Estimates, from a fitted model

Columns: ML-estimated index of refraction; ML-estimated bulk modulus [GPa]; ML-estimated Debye θ [K]; ML-estimated thermal conductivity [W/(cm K)]
Lu(HO)3 (P21/c): 1.75, 74, 390, 0.0299
F3H4NZn: 1.46, 31.3, 390, 0.0186
Br5CuK3: 1.76, 14.7, 140, 0.0096
BBrH4Na2O4: 1.55, 32.1, 390, 0.0157
MnCr2Cl0.1O3.9: 2.17, 192, 550, 0.069
BaMg3N4Ti: 2.41, 104, 500, 0.0309
OP3Sr3Ta: 2.84, 50, 270, 0.0183
Bi2CO4: 2.35, 62, 230, 0.0146
Sc0.96Al0.04LaO3: 2.13, 170, 520, 0.0447
F14OsRbSm3: 1.53, 53, 280, 0.0104
K4Ge6Te2MoO21: 1.80, 49.3, 340, 0.0145
GaRbSe2: 2.15, 23.8, 170, 0.0147
As14O26Sr5: 1.85, 37.3, 290, 0.0212
cubic F3RbRh (Pm-3m, No. 221): 1.92, 78, 320, 0.0458
Rb2CuH14C4N6O8: 1.56, 17.9, 300, 0.0145
CsO5PSc: 1.72, 76, 440, 0.0216